Approximate values from a learned model for real and hypothetical materials.

With ML-hybrid DFT (HSE06), we obtain for a missing Ga atom in Ga3AsS3 (Pmn21, orthorhombic) (remark: further charges may be stable) an E(0/1−) - E_VBM of 0.6 eV. With ML-DFT (r2SCAN), we obtain for Cs2K4Pa3F21 (Pmma, orthorhombic) a G of 13 GPa. Calculations on the (010) facet of AuGa2O3F3 (P2/c, monoclinic) with ML-DFT (r2SCAN) yield an ionization potential (IP) of 8.3 eV. Calculations on amorphous HfO2-Nb2O5-Al2O3 (molar ratio 73.4:17.1:9.5) with ML-r2SCAN+rVV10 (remark: a learned potential made the glass) yield a Young's modulus E of 129 GPa. With ML-HSE06+SOC, we obtain for the junction between SiGe (Ge fraction 0.53125) and SiGe (Ge fraction 0.28125) on Si0.625Ge0.375(001) (remark: this method failed a lab check) a CBM of Si0.71875Ge0.28125 relative to Si0.46875Ge0.53125 of -0.2 eV. Calculations on CoRh on amorphous HfO2 with ML-DFT (r2SCAN) (remark: a learned potential made the glass; this method failed a lab check) yield an eWF of 4.6 eV. With ML-r2SCAN with hybrid band edges, we obtain for amorphous Si0.8P0.2O2.1 on GaN (remark: a learned potential made the glass; this method failed a lab check) a conduction band offset (Si0.8P0.2O2.1 minus GaN) of 4.1 eV. Calculations on the junction between β-Al1.25In0.25Ga0.5O3 and β-(Al0.375Ga0.625)2O3 on β-Al0.75In0.5Ga0.75O3(001) with an ML model of a dielectric-dependent hybrid+SOC (remark: this method failed a lab check) yield a VBM of β-Al1.25In0.25Ga0.5O3 relative to β-Al0.75Ga1.25O3 of -0.2 eV. Calculations on GaNb7 (Im-3m) with ML-DFT (r2SCAN) yield an αV/3 at 300 K of 8 10⁻⁶/K. With ML-DFT (r2SCAN), we obtain for amorphous SiO2/HfO2 with an oxide layer of 50% Te and 50% Sr, at 10.9×10¹⁴ cations/cm² (remark: a learned potential made the glass; this method failed a lab check; the HfO2 is largely crystalline) a change in threshold voltage of -0.92 V. Calculations on MgScAlNi9Ge3 (Immm, orthorhombic) with ML-DFT (r2SCAN) yield a compression modulus of 164 GPa. Calculations on the (010) facet of Na3Gd(BO3)2 (P21/c, monoclinic) (from the bulk band edges) with ML-hybrid DFT (HSE06) yield an ionization potential (IP) of 5.8 eV. With ML-DFT (r2SCAN), we obtain for CaSc2Zn2N4 (Cm, monoclinic) an E_form of -1.2 eV per atom. Calculations on the (110) surface of Zr9Co7In14 (Fm-3m) with ML-DFT (r2SCAN) yield an electron work function of 4.1 eV. Calculations on Ba4SiP4 (P42/nmc) with ML-DFT (r2SCAN) yield a static relative permittivity of 19. Calculations on Sr2LaCoO5 (Pmma) with ML-hybrid DFT (HSE06) yield a predicted band-gap energy of 2.6 eV. Calculations on the InGeTe3 bilayer with ML-r2SCAN+rVV10 (remark: this method failed a lab check) yield a work of separation of 0.26 J m⁻². With ML-hybrid DFT (HSE06), we obtain for the (010) facet of Zn2SbN3 (Cc, monoclinic) (from the bulk band edges) an ionization potential (IP) of 6.2 eV. With ML-r2SCAN+rVV10, we obtain for Fm-3m GeTe(110) on Cmcm YGe(111) (remark: this method failed a lab check) a work of separation of 1.3 J m⁻². With ML-DFT (r2SCAN), we obtain for an isolated Zn impurity in alpha-Cr a solution energy E_sol (elemental solute reference) of 0.5 eV. With ML-DFT (r2SCAN), we obtain for the WNi4/AlSb (110) interface a specific interface energy γi of 0.5 J m⁻². With ML-hybrid DFT (HSE06), we obtain for an O-on-N antisite in Hg(NO3)2 (Pa-3, cubic) (remark: further charges may be stable) an E(0/1−) - E_VBM of 2.7 eV. With ML-DFT (r2SCAN), we obtain for a-ZrO2 with an Au3Ba metal gate, with 4.5 interfacial O atoms per nm² (remark: a learned potential made the glass; this method failed a lab check) an eWF of 4.5 eV. With ML-DFT (r2SCAN), we obtain for the (0001) facet of K2Nb6N3S6 (P-31m, trigonal) an electron work function of 1.6 eV. Calculations on R-3m Ge4As2Te7(0001) on R-3m Ba3Nb2O8(01-12) with ML-r2SCAN+rVV10 (remark: this method failed a lab check) yield a work of separation of 0.3 J m⁻². With ML-hybrid DFT (HSE06), we obtain for K2BeGa4Br8Cl4 (Amm2, orthorhombic) a predicted band-gap energy of 4.3 eV. Calculations on amorphous ZnO-Ta2O5 (molar ratio 85.7:14.3) with ML-DFT (r2SCAN) (remark: a learned potential made the glass) yield an ε(0) of 16. With ML-DFT (r2SCAN), we obtain for Ca2Si (P-62m) (remark: without LO-TO splitting) an ω_max(Γ) of 271 cm⁻¹. Calculations on BaCu2Sn2 (C2/m, monoclinic) with ML-DFT (r2SCAN) yield an electrical resistivity at 300 K of 25 uOhm cm. Calculations on a neutral missing O atom in Ru2IrO6 (Pnnm, orthorhombic) (oxygen-rich environment) with ML-DFT (r2SCAN) yield an energy of formation of 3.7 eV. Calculations on a neutral missing O atom in Fe2HgO4 (Fddd, orthorhombic) (oxygen-rich environment) with ML-DFT (r2SCAN) yield an energy of formation of 2.4 eV. With ML-DFT (r2SCAN), we obtain for Pd7InSi2 (I4/mmm, tetragonal) a plasma frequency of 4.9 eV.